Estimated by a model fitted to DFT

According to ML-estimated HSE06, a nearest-neighbor pair of an oxygen interstitial and substitutional manganese on the gallium sublattice in In0.5Ga0.5As, with In and Ga in alternate (001) planes (the real alloy is mostly random) (remark: shallow levels aren't counted) has a (0/-1) level measured from the valence band maximum of 0.27 eV.
At the estimated HSE06 level, Fe in place of one Hf atom next to Mg substituting for Hf in monoclinic HfO2 (remark: shallow levels aren't counted) shows a position of the -1/-3 level above the VBM of 1.8 eV.
According to surrogate HSE06, a complex of fluorine replacing an oxygen atom and silicon on the beryllium site in wurtzite BeO (remark: shallow levels aren't counted) has an energy of the +3/+1 transition above the valence band top of 4.74 eV.
According to ML-HSE06, the Al_Ga-Ba_Ga complex in beta-Ga2O3 (remark: shallow levels aren't counted) has a 0/-1 thermodynamic level (from VBM) of 1.31 eV.
At the estimated HSE06 level, C on Hf's site next to N on O's site in HfZrO4 in Pc (an ordered alloy) (remark: shallow levels aren't counted) shows a transition level for +4/+3 relative to the VBM of 1.49 eV.
At the ML-HSE06 level, a nearest-neighbor pair of a C atom at an interstitial site and a B atom occupying a Si site in β-Si3N4 (remark: shallow levels aren't counted) shows a ε(-2/-3) referenced to the valence band edge of 4.69 eV.
According to ML-HSE06, Ti on La's site next to Y on La's site in hexagonal La2O3 (remark: shallow levels aren't counted) has a thermodynamic +2/+1 level above the valence band of 0.45 eV.
According to ML-estimated HSE06, a complex of calcium replacing a tungsten atom and scandium at a tungsten site in 2H-WSe2 in P63/mmc (remark: shallow levels aren't counted) has a -2/-3 charge-state transition energy above the VBM of 1.44 eV.
According to ML-estimated HSE06, substitutional Ta on the Ga site paired with a vacancy on the Ga sublattice at nearest-neighbour distance in wurtzite GaN in P63mc (remark: shallow levels aren't counted) has a 0/-1 ionization level above the VBM of 1.52 eV.
According to estimated HSE06, B on Ca's site next to Na on Ca's site in fluorite CaF2 (remark: shallow levels aren't counted) has a 0/-2 level relative to the VBM of 7.95 eV.
At the ML-predicted HSE06 level, the 1NN complex of the As_S substitutional defect with interstitial O in molybdenite (MoS2) in P63/mmc (remark: shallow levels aren't counted) shows a transition level above valence band (0/-1) of 0.5 eV.
At the ML-predicted HSE06 level, substitutional S on the As site next to a single Mo atom replacing Ga in ZB GaAs (remark: shallow levels aren't counted) shows a transition level above valence band (+2/+1) of 0.34 eV.
According to ML-estimated HSE06, F on Sb's site next to Si on Ga's site in zinc-blende GaSb (remark: shallow levels aren't counted) has a ε(+3/+1) referenced to the valence band edge of 0 eV.
According to ML-HSE06, Sn replacing a Zn atom next to a F_i interstitial in crystalline InGaZnO4, with Ga and Zn ordered in rows (remark: shallow levels aren't counted) has a transition level above valence band (+2/+1) of 0.13 eV.
At the ML-estimated HSE06 level, a complex of substitutional Ca on the In sublattice and a Co atom at an interstitial site in bixbyite In2O3 in Ia-3 (remark: shallow levels aren't counted) shows a transition level above valence band (+1/0) of 2.42 eV.
At the ML-HSE06 level, O at an interstitial site directly beside the Ca_Zr substitutional defect in m-ZrO2 (remark: shallow levels aren't counted) shows a thermodynamic 0/-2 level above the valence band of 1.7 eV.
According to ML-estimated HSE06, a complex of substitutional F on the C sublattice and Sn at a C site in 4H-SiC (remark: shallow levels aren't counted) has a ε(+1/0) above the valence band maximum of 2.7 eV.
According to estimated HSE06, C on Al's site next to S on O's site in α-Al2O3 in R-3c (remark: shallow levels aren't counted) has a 0/-1 thermodynamic level (from VBM) of 5.07 eV.
According to estimated HSE06, an interstitial Na atom and P at a site normally held by Al on neighbouring sites in zinc-blende AlAs (remark: shallow levels aren't counted) has a +1/0 level, VBM-referenced of 2.01 eV.
At the estimated HSE06 level, Lu at a Ti site next to a Co_i interstitial in rutile TiO2 in P42/mnm (remark: shallow levels aren't counted) shows a +2/+1 thermodynamic level (from VBM) of 1 eV.
According to estimated HSE, interstitial Fe paired with interstitial vanadium in diamond cubic Si in Fd-3m, cubic (remark: shallow levels aren't counted) has a donor level (+/0) above E_v of 0.89 eV.
According to ML-estimated HSE06, Al on Ge's site next to Zn on Ge's site in rutile GeO2 in P42/mnm (remark: shallow levels aren't counted) has a 0/-1 thermodynamic level (from VBM) of 0.63 eV.
According to ML-HSE06, C on O's site next to Fe on Al's site in rhombohedral LaAlO3 (remark: shallow levels aren't counted) has a location of ε(+6/+4) above the valence band edge of 1.76 eV.
At the surrogate HSE06 level, O on C's site next to vanadium (V, which isn't a vacancy) on C's site in C in Fd-3m (remark: shallow levels aren't counted) shows a transition level above valence band (-1/-2) of 4.72 eV.
At the ML-HSE06 level, the As_Zn-F_Se pair in zinc-blende ZnSe (remark: shallow levels aren't counted) shows a +1/0 ionization level above the VBM of 1.11 eV.
According to ML-predicted HSE06, the Be_Sc-V_Sc complex in bixbyite Sc2O3 (remark: shallow levels aren't counted) has a E(0/-1) − E_VBM of 1.6 eV.
According to ML-HSE06, Nb in place of one Al atom paired with a Sc_Al substitution in wurtzite AlN (remark: shallow levels aren't counted) has a transition level above valence band (+2/+1) of 2.9 eV.
At the ML-predicted HSE06 level, one P atom in place of a host Ge atom as a nearest neighbour of substitutional Ag on the Si site in zinc-blende SiGe (an ordered alloy) (remark: shallow levels aren't counted) shows a transition level above valence band (0/-1) of 0.56 eV.
At the ML-estimated HSE06 level, tungsten replacing a silicon atom paired with a N_i interstitial in zircon, ZrSiO4 (remark: shallow levels aren't counted) shows a +3/+2 level relative to the VBM of 1.48 eV.
At the ML-estimated HSE06 level, Ag on Y's site next to Ga on Y's site in bixbyite Y2O3 (remark: shallow levels aren't counted) shows a position of the -3/-4 level above the VBM of 5.55 eV.
According to estimated HSE06, a nearest-neighbor pair of substitutional Be on the B sublattice and a Ba atom occupying a B site in cubic BAs in F-43m (remark: shallow levels aren't counted) has a 0/-1 thermodynamic level (from VBM) of 0.98 eV.
According to ML-estimated HSE06, a vacant Sn site beside a W_Sn substitution in rutile SnO2 (remark: shallow levels aren't counted) has a location of ε(+2/+1) above the valence band edge of 0.72 eV.